# Predictions of a model fitted to DFT (not first-principles results)

With ML-DFT (r2SCAN), we obtain for sodium hexafluorohafnate (Na2HfF6) in P-31m (calculated at 300 K) a lattice thermal conductivity without isotope scattering of 1.94 W/m-K. With ML-r2SCAN+rVV10, we obtain for SbAs3IBr in C2/c (calculated at 300 K) a lattice thermal conductivity without isotope scattering of 1.46 W/m-K. Calculations on ordered Ge0.5Si0.5N in Pna2_1 (temperature: 300) with ML-DFT (r2SCAN) yield an isotope-pure κ_ph at T = 300 K, averaged over directions (BTE, r2SCAN) of 57 W/m-K. Calculations on CaGe3PbS8 in P2_1/c with ML-DFT (r2SCAN) yield an isotope-pure κ_ph at T = 300 K, averaged over directions (BTE, r2SCAN) of 0.60 W/m-K. With ML-r2SCAN+U, we obtain for RaCe2O4 in Pnma (calculated at 300 K) a lattice thermal conductivity without isotope scattering of 2.57 W/m-K. With ML-r2SCAN+U, we obtain for Ba2MgO3 in C2/c (calculated at 300 K) a lattice thermal conductivity without isotope scattering of 1.99 W/m-K. With ML-r2SCAN+U, we obtain for Ni3W2O8(TeO3) in C2/m (calculated at 300 K) a lattice thermal conductivity without isotope scattering of 4.8 W/m-K. With ML-DFT (r2SCAN), we obtain for Mg6SiO8 in Pmn2_1 (temperature: 300) an isotope-pure κ_ph at T = 300 K, averaged over directions (BTE, r2SCAN) of 13.6 W/m-K. Calculations on Cu3TaO3S in R3m (at 300 K) with ML-DFT (r2SCAN) yield a lattice thermal conductivity without isotope scattering of 1.67 W/m-K. Calculations on Y3ScTe6 in P2_1/m (calculated at 300 K) with ML-DFT (r2SCAN) yield a lattice thermal conductivity without isotope scattering of 1.53 W/m-K. With ML-DFT (r2SCAN), we obtain for Ca5Al2Sb6 in Pbam (temperature: 300) an isotope-pure κ_ph at T = 300 K, averaged over directions (BTE, r2SCAN) of 1.86 W/m-K. Calculations on Cu2HgSiS4 in Pmn21 with ML-DFT (r2SCAN) yield an isotope-pure κ_ph at T = 300 K, averaged over directions (BTE, r2SCAN) of 1.53 W/m-K. With ML-DFT (r2SCAN), we obtain for EuBi2O4I in P4/mmm (calculated at 300 K) a lattice thermal conductivity without isotope scattering of 6.2 W/m-K. Calculations on MgGe3Te4 in I-42m with ML-r2SCAN+rVV10 yield an isotope-pure κ_ph at T = 300 K, averaged over directions (BTE, r2SCAN) of 1.84 W/m-K. Calculations on K2BaSe4 in Cmc2_1 with ML-DFT (r2SCAN) yield an isotope-pure κ_ph at T = 300 K, averaged over directions (BTE, r2SCAN) of 0.71 W/m-K. With ML-DFT (r2SCAN), we obtain for magnesium metasilicate (MgSiO3) in R-3 an isotope-pure κ_ph at T = 300 K, averaged over directions (BTE, r2SCAN) of 26.0 W/m-K. With ML-r2SCAN+U, we obtain for bismuth titanate (Bi4Ti3O12) in R-3 (calculated at 300 K) a lattice thermal conductivity without isotope scattering of 1.65 W/m-K. Calculations on Ag2CoGeO4 in Pc (calculated at 300 K) with ML-r2SCAN+U yield a lattice thermal conductivity without isotope scattering of 0.85 W/m-K. With ML-DFT (r2SCAN), we obtain for BaSnSi3O9 in P-6c2 (at 300 K) a lattice thermal conductivity without isotope scattering of 3.5 W/m-K. With ML-r2SCAN+rVV10, we obtain for Mg4Te3Se in P-4m2 (at 300 K) a lattice thermal conductivity without isotope scattering of 11.0 W/m-K. Calculations on H20C24N2Cl2O5 in P1 (calculated at 300 K) with ML-DFT (r2SCAN) yield a lattice thermal conductivity without isotope scattering of 1.32 W/m-K. Calculations on BeSiAs2 in P-42c (temperature: 300) with ML-r2SCAN+rVV10 yield an isotope-pure κ_ph at T = 300 K, averaged over directions (BTE, r2SCAN) of 141 W/m-K. With ML-r2SCAN+rVV10, we obtain for ordered IrSBr0.5Cl0.5 in C2/m (calculated at 300 K) a lattice thermal conductivity without isotope scattering of 19.9 W/m-K. With ML-r2SCAN+rVV10, we obtain for CsPrZnO3 in Cmcm (calculated at 300 K) a lattice thermal conductivity without isotope scattering of 2.72 W/m-K.